Predictions of a model fitted to DFT for real and hypothetical materials (not first-principles results).

cubic HfRu(100) contact on hexagonal SrCuAs(0001)
functional: ML-r2SCAN+rVV10 with HSE06 band edges
remark: this method failed a lab check
E_c − E_F at the interface: 0.79 eV

tetragonal V₃B₂(100) contact on rhombohedral InF₃(10-14), lattice match 2
functional: ML-r2SCAN+rVV10 with HSE06 band edges
remark: this method failed a lab check
E_c − E_F at the interface: 0.50 eV

L21 Co₂FeAl(100) contact on cubic PbSe(100)
functional: ML-r2SCAN+rVV10 with HSE06 band edges
remark: this method failed a lab check
E_c − E_F at the interface: -0.17 eV

bcc K(110) contact on rhombohedral Bi₂GeTe₄(0001)
functional: ML-r2SCAN+rVV10 with HSE06 band edges
remark: this method failed a lab check
E_c − E_F at the interface: -0.69 eV

cubic Fe(100) contact on cubic AlAs(100)
functional: ML-r2SCAN+rVV10 with HSE06 band edges
remark: this method failed a lab check
E_c − E_F at the interface: 1.16 eV

trigonal Zr₅Te₆(10-10) contact on cubic RbCl(100), lattice match 2
functional: ML-r2SCAN+rVV10 with HSE06 band edges
remark: this method failed a lab check
E_c − E_F at the interface: 1.99 eV

orthorhombic PtSi(011) contact on orthorhombic BaSi₂O₅(100)
functional: ML-r2SCAN+rVV10 with HSE06 band edges
remark: this method failed a lab check
E_c − E_F at the interface: 2.54 eV

α-V₃S(110) contact on chalcopyrite AgInTe₂(110)
functional: ML-r2SCAN+rVV10 with HSE06 band edges
remark: this method failed a lab check
E_c − E_F at the interface: 0.09 eV

cubic YSb(100) contact on tetragonal Cu₂HgSiTe₄(001)
functional: ML-r2SCAN+rVV10 with HSE06 band edges
remark: this method failed a lab check
E_c − E_F at the interface: 0.26 eV

tetragonal MoSi₂(101) contact on cubic La₂Hf₂O₇(110)
functional: ML-r2SCAN+rVV10 with HSE06 band edges
remark: this method failed a lab check
E_c − E_F at the interface: 2.36 eV

Pmmn CuTe(001) on P21212 As2SO6(001)
functional: ML-r2SCAN+rVV10 with HSE06 band edges
remark: this method failed a lab check
E_c − E_F at the interface: 2.57 eV

P-6m2 NbN(10-11) on Fm-3m KI(100)
functional: ML-r2SCAN+rVV10 with HSE06 band edges
remark: this method failed a lab check
E_c − E_F at the interface: 0.58 eV

hexagonal V₂AlC(10-10) contact on tetragonal HfO₂(001)
functional: ML-r2SCAN+rVV10 with HSE06 band edges
remark: this method failed a lab check
E_c − E_F at the interface: 1.40 eV

Cmcm Hf3AlN(001) on C2/c GdNbO4(010)
functional: ML-r2SCAN+rVV10 with HSE06 band edges
remark: this method failed a lab check; 4f levels left out
E_c − E_F at the interface: 0.64 eV

fcc Cu(100) contact on cubic BAs(110)
functional: ML-r2SCAN+rVV10 with HSE06 band edges
remark: this method failed a lab check
E_c − E_F at the interface: 1.38 eV

R-3m PtCoO2(01-12) on P-3m1 CaZn2As2(0001)
functional: ML-r2SCAN+rVV10 with HSE06 band edges
remark: this method failed a lab check
E_c − E_F at the interface: 1.01 eV